| Formula | Method | Remark | Valence offset (film less substrate) [eV] |
|---|---|---|---|
| Pnma Ca2Sn(101) on Fm-3m GeTe(110) | ML-r²SCAN+rVV10 with HSE06 band edges | - | 0.01 |
| columbite CaNb2O6(110) on a cubic GaN(110) substrate | ML-r²SCAN+rVV10 with HSE06 band edges | - | -1.89 |
| pyrochlore Gd2Sn2O7(110) on an orthorhombic BaMgF4(010) substrate | ML-r²SCAN+rVV10 with HSE06 band edges | 4f levels left out | 2.83 |
| cubic GaN(111)B on a wurtz-stannite AgCd2GaS4(110) substrate, coincidence cell 2 | ML-r²SCAN+rVV10 with HSE06 band edges | - | -0.02 |
| cubic RbH(100) on a hexagonal BeO(10-10) substrate | ML-r²SCAN+rVV10 with HSE06 band edges | - | 2.20 |
| ilmenite-type CaSnO3(01-12) on a tetragonal LaOBr(001) substrate | ML-r²SCAN+rVV10 with HSE06 band edges | - | 0.76 |
| γ-AgI(110) on a tetragonal Ga2AsP(100) [zincblende (110)] substrate | ML-r²SCAN+rVV10 with HSE06 band edges | - | -0.65 |
| rhombohedral RbLaS2(10-14) on an orthorhombic PbO(100) substrate | ML-r²SCAN+rVV10 with HSE06 band edges | - | 0.27 |